# Estimates from a network trained on simulations for real and hypothetical materials

ML-r2SCAN with HSE06 band edges predicts that an oxygen interstitial in tri-alpha-PbO2-type ZnTa₂O₆ (remark: further charges may be stable) has a charge-state transition level (0/+1) referenced to the VBM of 1.34 eV.

ML-DD-RSH-CAM predicts that strontium replacing silver in trigonal NaThAgAs₂ (P3m1) (remark: further charges may be stable) has a charge-state transition level (0/+1) referenced to the VBM of 1.31 eV.